crystal	symmetry	case	method	result
GaP₁₋ₓSbₓ (x = 0.0625)/InₓAl₁₋ₓP (x = 0.0625) heterojunction, coherently strained to (001)-oriented GaAs	-	-	ML-HSE06 + SOC	estimated first layer's gap 1.52 eV
KH2SeI	Pmma	(011) surface	ML-r2SCAN+rVV10	estimated gap at face 3.99 eV
Rb₂TlCl₃	C2/m	-	ML-r2SCAN+rVV10	estimated least direct gap 4.42 eV
La6Se2SO18	P63/m	-	ML-r2SCAN+rVV10 and r2SCAN	hole polaron mass 11.3 m_e